# Values estimated by a neural network for known or invented materials

Within ML-r2SCAN+rVV10 with HSE06 band edges, Pt(001) bonded to Mg-terminated KMgF₃(001) is found to have an n-type Schottky barrier height of 5.62 eV.
Within ML-DFT-r2SCAN, Ce₂ThS₅ (space group No. 62) is found to have a static ε_r of 20.2.
a (0001)-oriented HfTi₃N₂ surface (space group No. 164) was studied in ML-DFT-r2SCAN, where its surface energy equals 2.27 J m-2.
Li₅RhN₄ (space group No. 83) was studied in ML-DFT-r2SCAN, where its compression modulus equals 90 GPa.
BaCa₃Au₂ (space group No. 12) was studied in ML-DFT-r2SCAN, where its compression modulus equals 24.5 GPa.
amorphous Si49Zn33Bi18 oxide was studied in ML-DFT-r2SCAN (remark: a learned potential made the glass), where its static dielectric constant ε_0 equals 9.3.
Within ML-DFT-r2SCAN, TaGa₈Mo₃ (space group No. 129) is found to have a plasma frequency of 2.78 eV.
Within ML-DD-r2SCANH with spin-orbit coupling, ZnGeTeO6 (space group P312) is found to have an estimated bandgap energy of 5.12 eV.